Y2BiThO4 [P4/mmm] / ML-r²SCAN / shear modulus: 43 GPa
NiAl(110)/In2O3(0001) (corundum type) interface / ML-r2SCAN+rVV10 with HSE06 band edges / electron barrier: -0.6 eV
a-SiO2/a-HfO2 (oxide layer: 50% La + 50% Nb) / ML-r²SCAN (remark: a learned potential made the glass; this method failed a lab check; the HfO2 is largely crystalline) / threshold shift: -0.37 V
ScB2 on GaAs(110) / ML-r²SCAN / interface energy: 1.0 J/m²
tetragonal Ta2Pb [P4/nmm, #129], Pb–Ta antisite pair, charge: 0 / ML-r²SCAN / energy to exchange two nearby atoms: 2.1 eV
amorphous SiAlON (34 at.% Si, 7.5 at.% Al, 17 at.% O and 41.5 at.% N) / ML-r2SCAN+rVV10 (remark: a learned potential made the glass) / Young's modulus: 209 GPa
6H-SiC(0001) contacted by ZrZn2 / ML-r2SCAN with HSE06 band edges (remark: this method failed a lab check) / electron barrier: 0.7 eV
amorphous As37Ge18Sb20Te25 / an ML model of a learned potential / density: 5.4 g/cm³
hexagonal Ru [P63/mmc, #194], Co in dilute solid solution / ML-r²SCAN / heat of solution from its element: 0.6 eV
GaN(000-1) contacted by ZrPd3 / ML-r²SCAN / interface energy: 1.5 J/m²
interface of PbTi0.25Zr0.75O3 with SrHfO3, coherently strained to (001)-oriented PbSnO3 / an ML model of a dielectric-dependent hybrid+SOC (remark: this method failed a lab check) / hole barrier from the first layer into the second: 1.3 eV
hexagonal ThPd5 [P6/mmm, #191], (21-31) surface plane / ML-r²SCAN / surface energy: 1.6 J/m²